Estimates for ideal, clean interfaces

compound, functional, remark, work of separation [J/m²]
I4/mcm Ta2Si(112) on P3121 GaPO4(0001), ML-estimated r2SCAN+rVV10, this method failed a lab check: work of separation, 3.25
Fm-3m Co2MnSi(110) on I4/mmm MoSi2(110), ML-estimated r2SCAN+rVV10, -, 3.98
Cmce Ga(001) on I-42m V3S(110), ML-estimated r2SCAN+rVV10, -, 2.35
orthorhombic Na3AgO2(110)/cubic SrS(100), ML-estimated r2SCAN+rVV10, -, 0.64